ML estimates for known or invented materials (not simulated directly).

[ML-HSE06] Hf1 O16 Pd7 [P1, #1]: predicted band gap = 1.86 eV
[ML-G0W0 with spin-orbit coupling] HfTa8Pt8AuAl9 [P31m]: predicted band gap = 1.07 eV
[ML-HSE06 with spin-orbit coupling] Ga1 Mn1 Ni14 [Amm2, #38]: predicted band gap = 0.00 eV
[ML-HSE06] Ba1 Cr2 Cu1 O8 [R-3, #148]: predicted band gap = 2.88 eV